Surrogate-model predictions

Formula	Method	Remark	Work of separation W_sep [J m⁻²]
Nb6C5(110) on a Co2MnSn(111) substrate	surrogate r2SCAN+rVV10	-	4.4
YAlO3(100) on a Ca2Nb2O7(110) substrate	surrogate r2SCAN+rVV10	-	1.2
YB4(110) on a Cu2HgGeS4(001) substrate	surrogate r2SCAN+rVV10	this method failed a lab check: work of separation	1.9
P63/mmc GaS(0001) on Cmm2 V2MoO8(010)	surrogate r2SCAN+rVV10	-	0.3